Machine-learning estimates for real and hypothetical materials (not simulated directly):

Ba$_2$LiSi$_4$Ni$_4$Pd$_7$ [P4/mmm] was studied in ML-DFT-r2SCAN, where its rms band velocity at the Fermi level equals 3.92 ×10⁵ m/s.

calcium metaantimonate [Pbcn] was studied in ML-r²SCAN shifted to the HSE06 gap, where its Abbe value equals 42.3.

Ta$_2$NbN [P4$_2$mc] was studied in ML-DFT-r2SCAN, where its D(E$_F$) equals 0.463 per eV per atom.

LaY$_6$Zr$_2$ [P$\bar{4}$m2] was studied in ML-DFT-r2SCAN, where its rms band velocity at the Fermi level equals 2.21 ×10⁵ m/s.